At the ML model of the study of a defect (r2SCAN, against HSE06's band edges) level, an Ag atom occupying a Zn lattice site (AgZn) in monoclinic Zn2Si2SbAs3 (C2) (remark: further charges may be stable) shows a ΔH_f of the defect at E_F = E_VBM + E_g/2 in its most favorable growth limit of 0.51 eV.
According to ML-r2SCAN, cubic VN (Fm-3m) has an electrical resistivity at 300 K of 34.8 μΩ cm.
At the ML-r2SCAN level, the (112) facet of tetragonal GdRh2Si2 (I4/mmm) shows a vacuum work function of 4.25 eV.
At the ML model of the study of a defect (r2SCAN, against HSE06's band edges) level, a P atom occupying a Si lattice site (PSi) in rhombohedral Si19Te8 (R3c) (remark: further charges may be stable) shows a ΔH_f of the defect at E_F = E_VBM + E_g/2 in its most favorable growth limit of 0.54 eV.
According to an ML model of the study of a defect (r2SCAN, against HSE06's band edges), Ni in an interstitial position (Ni_i) in monoclinic Cd2Ge2AsP3 (C2) (remark: further charges may be stable) has a ΔH_f of the defect at E_F = E_VBM + E_g/2 in its most favorable growth limit of 1.81 eV.
At the ML model of a learned potential level, glassy Te-As-Se (19 at.% As and 7 at.% Se, balance Te) shows a density of 5.55 g/cm3.
At the ML-r2SCAN level, the (110) facet of tetragonal CaPt4O5 (I4/m) shows a surface energy per unit area of 1.08 J/m^2.
At the ML-r2SCAN level, Cs2NaErH6 (Fm-3m) (remark: 4f levels left out) shows a predicted E_g of 3.40 eV.
At the ML-r2SCAN with HSE06 band edges level, VB2 on an AlGaN2(000-1) substrate (remark: this method failed a lab check) shows an electron barrier height of 1.65 eV.
According to ML-r2SCAN, largely disordered Tc3Zr on an amorphous HfO2 substrate, interfacial oxygen 4.5 nm⁻² (remark: a learned potential made the glass) has an unrelaxed work of adhesion of 3.67 J/m^2.
According to ML-r2SCAN, Sc2MoSi3 (R-3m) has a rigidity modulus of 89 GPa.
At the ML-r2SCAN+U level, the (130) facet of orthorhombic MnGeO3 (Pbcn) (from the bulk band edges) shows a VBM depth below vacuum of 5.99 eV.
According to ML-r2SCAN, hexagonal SrRh2Ir3 (P6/mmm) has a predicted E_g of 0.00 eV.
According to ML-r2SCAN, orthorhombic LaPdSn3 (Cmmm) has an electrical resistivity at 300 K of 34.6 μΩ cm.
According to ML-r2SCAN, HfNi2Si2 on a Ge(111) substrate has an interfacial energy of 1.07 J/m^2.
At the ML-r2SCAN and r2SCAN+rVV10 level, tetragonal BaAl2Te4 (P4/nbm) shows a high-frequency dielectric constant ε_∞ of 6.18.
At the ML-r2SCAN level, tetragonal Al3Cu15Ge2 (I4/mmm) shows a formation energy from the elements of -0.08 eV atom⁻¹.
At the ML model of the study of adsorption in HSE06+D4 (starting from r2SCAN's structures) level, the (010) facet of monoclinic HoGeF7 (P2_1/c) shows a ΔE_ads of N (HSE06-D4) of 3.08 eV.
At the ML-r2SCAN level, cubic Cd4ScTi3O12 (Im-3m) shows a rigidity modulus of 78 GPa.
At the ML-r2SCAN level, La2Si2O7 (Cmc21) shows a low-frequency dielectric constant of 16.3.
At the ML-r2SCAN+rVV10 level, orthorhombic Na4TlBr5 (Immm) shows a predicted E_g of 3.29 eV.
According to ML-r2SCAN+rVV10, the (2-1-11) facet of trigonal Cs3NbTe2Se2 (P-3) has a VBM depth below vacuum of 4.32 eV.
At the ML-r2SCAN level, FeMo on amorphous Al2O3 (remark: a learned potential made the glass; this method failed a lab check) shows an EWF of 4.09 eV.
At the ML-r2SCAN level, the (100) facet of cubic HfAlY4 (F-43m) shows a vacuum work function of 3.11 eV.